Machine-learning estimates for real and hypothetical materials

1. Mg2HgCdSe4 in I-42m, interstitial H, in the growth that favours it most: ML-r2SCAN+rVV10 with HSE06 band edges (remark: further charges may be stable) formation energy with Fermi level in mid gap 1.23 eV
2. ScSe$_3$Y in Cmcm, #63: ML-hybrid DFT (HSE06) electronic permittivity 8.1
3. AgLi$_5$O$_6$RhRu in Pm, #6: ML-evGW0 estimated band gap 1.66 eV
4. Ag$_5$Au$_5$Pt$_2$ in C2/m, #12: ML-DFT (r2SCAN) plasma frequency 6.06 eV
5. Ag$_2$MoS$_4$ in P$\bar{4}$2m, #111, Va$_{\mathrm{S}}$ defect, defect formation energy minimized over growth conditions: ML-r2SCAN+rVV10 with HSE06 band edges (remark: further charges may be stable) formation energy with Fermi level in mid gap 1.99 eV
6. Ni$_2$O$_8$Se$_3$ in P$\bar{1}$, #2, T = 300 K: ML-DFT (r2SCAN) isotopically pure lattice thermal conductivity 3.10 W/(m K)
7. Al$_3$Sc(111)/rutile-type TiO$_2$(101) stack: ML-r2SCAN+rVV10 with HSE06 band edges electron barrier 0.33 eV
8. BaO$_8$Si$_2$Sr$_3$ in P2$_1$, #4: ML-DFT (r2SCAN) bulk modulus 88 GPa